Values estimated by a neural network for possibly hypothetical materials (not calculations):

With ML-r2SCAN+rVV10, we obtain for C10H18N2O6Zn2 (P21/c, monoclinic) a mh* of 5 m0.
Calculations on amorphous As oxynitride with 5% N with ML-r2SCAN meta-GGA (remark: a learned potential made the glass) yield an estimated band gap (tail states included) of 2.9 eV.
Calculations on monolayer ZrSe2 on Os(0001) with ML-r2SCAN+rVV10 with HSE06 band edges (remark: this method failed a lab check) yield a Schottky barrier Φn of 0.4 eV.
With ML-r2SCAN+rVV10 with HSE06 band edges, we obtain for Ni2B (101) [I4/mcm] on top of La2SiO5 (100) [P21/c] (remark: this method failed a lab check) a Schottky barrier Φn of 2.7 eV.